Estimates for ideal, clean interfaces

With ML-r²SCAN+rVV10, we obtain for Zn (0001) on wurtzite-type BeO (10$\bar{1}$0) (remark: this method failed a lab check: a work of adhesion's change between two substrates) a work of separation of 0.38 J/m².